Output of a DFT surrogate for known or invented materials (not first-principles results):

Within ML-r²SCANh, of the electrons alone, at long wavelengths, tetragonal CuZn2UTe4 in I-42m, No. 121 is found to have a birefringence magnitude of 0.062.
Within ML-r2SCAN, BaPtO2 in P21/c is found to have a birefringence magnitude of 0.342.
hexagonal Sr4Mg3F14 in P-62m, No. 189 was studied in ML-r2SCAN, where its birefringence magnitude equals 0.008.
trigonal La2Gd14Zn3PtO29 in P-3m1, No. 164 was studied in ML-r²SCAN and HSE06, where its birefringence magnitude equals 0.030.
Lu3Y5O12 in P1 was studied in ML-HSE06, where its birefringence magnitude equals 0.001.
Within ML-HSE06, tetragonal YBiO2Te in I4mm, No. 107 is found to have a birefringence magnitude of 0.347.
Within ML-HSE06, triclinic ScAsS2O2 in P-1, No. 2 is found to have a birefringence magnitude of 0.352.
Within ML-r²SCAN+U and HSE06, rhombohedral RbFe3(SO4)2(OH)6 in R-3m, No. 166 is found to have a birefringence magnitude of 0.076.
Within ML-HSE06, Zn4OSe3 in P-43m is found to have a birefringence magnitude of 0.000.
rhombohedral Ba7Ti(FeO3)6 in R-3, No. 148 was studied in ML-HSE06, where its birefringence magnitude equals 0.049.
triclinic NiZrWN4 in P1, No. 1 was studied in ML-HSE06, where its birefringence magnitude equals 0.299.
orthorhombic Ba15As4P2O6 in Ima2, No. 46 was studied in ML-r²SCANh, of the electrons alone, at long wavelengths, where its birefringence magnitude equals 0.048.
Within ML-r²SCAN, of the electrons alone, at long wavelengths, monoclinic LiZnBS3 in Cc, No. 9 is found to have a birefringence magnitude of 0.144.
Tl2MnTe2 in Ibam was studied in ML-HSE06, where its birefringence magnitude equals 0.215.
triclinic YNiO(PO4) in P-1, No. 2 was studied in ML-r²SCAN+U and PBEsol+U, where its birefringence magnitude equals 0.068.
Within ML-HSE06, rhombohedral Sr4WO6 in R-3c, No. 167 is found to have a birefringence magnitude of 0.042.